Machine-learning estimates, not calculations

ML-predicted r2SCAN+rVV10 run on Pnma LaScO3(001) on P-43m Cu3VSe4(110) finished: work of separation per unit area = 0.89 J m-2
ML-predicted r2SCAN+rVV10 run on RuAl(110) on top of LiTaO3(10−10) (lithium niobate structure) (remark: this method failed a lab check: a work of adhesion's change between two substrates) finished: interface separation energy = 1.41 J m-2